All values below are estimates from a machine-learned model of what the named method would give, not calculations or measurements. Some random noise has been added.

In the case of the complex formed by bismuth substituting for sulfur and vanadium substituting for zinc in zinc-blende ZnS (F-43m, no. 216), the Eb (neutral defects, energy cost of separating the pair) from ML-hybrid DFT (HSE06) is about 3.4 eV.
For the gallium(010)/tungsten disilicide (101) (molybdenum disilicide type) boundary decorated with 13.6 atoms/nm² of Ti (remark: not checked against measurements), ML-DFT (r2SCAN) gives the work of separation (relaxed separated slabs minus the joined interface, per unit area, with the impurity on its preferred side) as 3.9 J/m^2.
The interfacial segregation energy obtained with ML-DFT (r2SCAN) for B at an interstitial site where Lu$_5$Si$_3$ meets silicon(100) (remark: an idealized interface) is -3.6 eV.
If you need the binding energy (positive if they attract) (between neutral defects) for a Si vacancy defect neighboring H at an interstitial site (v$_{\mathrm{Si}}$–H$_{\mathrm{i}}$) in zircon (ZrSiO$_{4}$), ML-hybrid DFT (HSE06) gives 6.0 eV.
If you need the interface segregation energy (referenced to the dopant inside the semiconductor, negative if the best interface site attracts it) for the Na interstitial sitting between the Pt$_5$Ga$_3$ (relaxed from COD 1523253) film and the silicon(100) surface (remark: an idealized interface), ML-DFT (r2SCAN) gives about -1.7 eV.
Modelling the Ti_i defect where YPt$_3$ meets germanium(110) (remark: an idealized interface) with ML-DFT (r2SCAN), one finds that the solute segregation energy (energy with the dopant at its preferred interface site less that with it in the semiconductor) is -1.30 eV.
The ML-hybrid DFT (HSE06) prediction for the binding energy (positive if they attract) (between neutral defects) of a pair made of Be incorporated on the Si sublattice and an interstitial H atom in ZrSiO4 (I41/amd, No. 141) is 5.4 eV.
At the ML-hybrid DFT (HSE06) level, the E_b for neutral pair from neutral constituents (energy cost of separating the pair) for the (Ru_{i}–W_{Ge}) defect complex in α-germanium is 2.4 eV.
We consider an overlayer of cadmium(0001) on hafnium oxide (110) (polar orthorhombic hafnia structure) with 3.4 Mn atoms per square nanometre at the buried interface (remark: this method failed a lab check: a work of adhesion's change between two substrates), for which the ML-r2SCAN+rVV10 relaxed work of adhesion is 1.2 J/m^2.
Applied to a single Pd interstitial attached to the vacancy-centred C4V cluster in germanium (Ge) (remark: all defects neutral), ML-hybrid DFT (HSE06) gives the incremental interstitial binding energy as about 2.0 eV.
What does ML-hybrid DFT (HSE06) give for the binding energy for neutral pair from neutral constituents (isolated defects minus complex) of antimony substituting for oxygen next to antimony substituting for oxygen in hafnium silicate (I41/amd)? 1.2 eV.
Within the ML-hybrid DFT (HSE06) approximation, the incremental interstitial binding energy for a vacancy whose nearest neighbours include two C in diamond-cubic Ge (Fd$\bar{3}$m, No. 227) with a single vanadium interstitial attached (remark: all defects neutral) takes the value 5.0 eV.
Note that the ML-r2SCAN+rVV10 relaxed work of adhesion for an interface holding H at a coverage of 1/2 ML between nickel(001) and bismuth oxychloride (001) (matlockite type) (remark: this method failed a lab check: a work of adhesion's change between two substrates) is 0.4 J/m^2.
